Properties predicted by machine learning for materials that may not exist.

Within ML-r2SCAN+U on a learned potential's paths, O migration by the vacancy mechanism in Mg7CuO8 (space group P4/mmm) (charge: -2, path: the easiest) is found to have an E_mig of 2.0 eV. Within ML-r2SCAN on a learned potential's paths, migration of the copper vacancy in stannite CoCu2SiS4 (ion charge: 1, path: the easiest) is found to have an E_mig of 0.9 eV. Within ML-r2SCAN+rVV10 on a learned potential's paths, Po_i diffusion in rhombohedral AlSiPo (space group R-3m) (path: the easiest) is found to have an E_mig of 0.4 eV. Within ML-r2SCAN+rVV10 on a learned potential's paths, migration of the cadmium vacancy in orthorhombic Sn3Cd3Ge8As14 (space group Pmm2) (ion charge: 2, path: the easiest) is found to have an E_mig of 1.0 eV. Within ML-r2SCAN on a learned potential's paths, F_i diffusion in cubic HgRbF3 (space group Pm-3m) (ion charge: -1, path: the easiest) is found to have an E_mig of 0.1 eV. Within ML-HSE06 on a learned potential's paths, Sr migration by the vacancy mechanism in Sr3LaHfSc3O11 (space group P-1) (charge: 2, path: the easiest) is found to have an E_mig of 2.9 eV. Within ML-r2SCAN on a learned potential's paths, Si_i diffusion in orthorhombic CaSi (space group Cmcm) (path: the easiest) is found to have an E_mig of 0.8 eV. Within ML-r2SCAN on a learned potential's paths, O_i diffusion in tetragonal Ru3TaSr4O17 (space group I4/mmm) (path: the easiest) is found to have an E_mig of 1.0 eV. Within ML-r2SCAN on a learned potential's paths, Se migration by the vacancy mechanism in Nb3Se4 (space group R-3) (path: the easiest) is found to have an E_mig of 1.9 eV. Within ML-r2SCAN on a learned potential's paths, F_i diffusion in tetragonal CaF2 (space group P42/mnm) (ion charge: -1, path: the easiest) is found to have an E_mig of 0.2 eV. Ag_i diffusion in tetragonal GaZnAg2Te4 (space group I-42m) (ion charge: 1, path: the easiest) was studied in ML-r2SCAN+rVV10 on a learned potential's paths, where its E_mig equals 0.1 eV. Migration of the barium vacancy in orthorhombic V2BaSe6 (space group C222) (ion charge: 2, path: the easiest) was studied in ML-r2SCAN on a learned potential's paths, where its E_mig equals 1.1 eV. Within ML-r2SCAN on a learned potential's paths, Ag migration by the vacancy mechanism in Ag2SiS3 (space group P21/c) (charge: 1, path: the easiest) is found to have an E_mig of 0.2 eV. Within ML-HSE06 on a learned potential's paths, Cs_i diffusion in tetragonal Au2SnCs3 (space group I-4c2) (path: the easiest) is found to have an E_mig of 0.1 eV. Within ML-r2SCAN on a learned potential's paths, S migration by the vacancy mechanism in BaGe(SO4)2 (space group R-3m) (charge: 3, path: the easiest) is found to have an E_mig of 1.9 eV. Within ML-r2SCAN on a learned potential's paths, migration of the silicon vacancy in triclinic In4Cs4Si4O15 (space group P1) (ion charge: 2, path: the easiest) is found to have an E_mig of 2.5 eV.